These calculated values have been blurred a little, so none is exact.

When diffusion of Al-site Y via Al vacancies in AlN (No. 186, wurtzite, triply negative) is treated with approximate DFT-r2SCAN, the highest transition-state energy among solute hops is about 0.70 eV.
System: a vacancy–C defect pair (Vac_O–C_Al) in alpha-Al2O3 (No. 167) (remark: C_Al–v_O can rearrange into a lower defect); functional: approximate DFT-HSE06; binding energy (positive if bound) for neutral defects: 2.42 eV.
In the case of Se substituting for N at the In0.25Ga0.75N/GaN(0001) heterointerface (2.85 x 10^14 cm^-2), the segregation energy from bulk In0.25Ga0.75N from approximate DFT-r2SCAN is about -0.21 eV.
Within the approximate DFT-r2SCAN approximation, the highest transition-state energy among solute hops for diffusion of P-site As via P vacancies in GaP (No. 216, zinc-blende, singly negative) takes the value 2.5 eV.
Result for a film of Pb2O3(10-1) on Na2Se(110), approximate r2SCAN+rVV10 with HSE06 band edges level, electron barrier from Na2Se into Pb2O3: -1.17 eV.
What does approximate DFT-r2SCAN give for the segregation energy from bulk Al0.5Ga0.5As of Cu as an interstitial at the interface of Al0.5Ga0.5As on GaAs(001) (0.78×10¹⁴ per cm²)? 0.0 eV.
For a system consisting of Sn migration by the vacancy mechanism in Nb (Im-3m, bcc, on Nb's site, paired with a vacancy of Nb), the approximate DFT-r2SCAN solute-vacancy binding energy (positive when binding is favorable) is 0.5 eV.
The approximate DFT-HSE06 data give the energy of segregation from the silicon interior to the interface for Se in place of Ge or Si at the interface of Si0.75Ge0.25 on Si(110) (1.19×10¹⁴ per cm²) (remark: the alloy is an ordered stand-in) as -0.10 eV.
